Estimates, from a fitted model

ML-estimated relative permittivity
Cu3Cr2H2O10 is 7.9
Ce2N5 is 20.4
NiIF is 6.1
CeMnO3 is 19.6
Pbcm PCl5 is 4.38
Ba2ZnZr2O7 is 27.3
NdScTe3 is 21.8
CuMn4Ni3O12 is 12.9
Cmmm MnCoF4 is 6.6
HoTiNbO6 is 25.6
ErZnO3 is 14.8
K3Zn2SbO6 is 10.5
CoFeO3 is 17.9
Fe2.384Co0.596O4 is 17.3
Gd2Pd2O7 is 15.9
LaZrTaO6 is 38.0
GdYbO3 is 20.8
Pb0.9Cd0.1F2 is 30.1
I-42d BrCuSe2 is 10.1
CsRbV3CoO10 is 10.0
Pnma SmTaHfSe6 is 32.0
EuHCoAl12O21 is 11.1
Sr3Ba3Lu2W3O18 is 21.3
H4TeO5 is 7.9